| Formula | Space group | Theory | Result |
|---|---|---|---|
| Al5Sb3Te3 | I212121 | ML-DFT (r2SCAN) | electron effective mass m* 0.39 m0 |
| scandium vanadium rhodium nitride ScV2Rh3N4 | P63/mmc | ML-DFT (r2SCAN) | formation energy from the elements -0.89 eV per atom |